TaTi3Cu6NiIr2 (space group #4) by ML-DFT-HSE06 => predicted E_gap 0.0 eV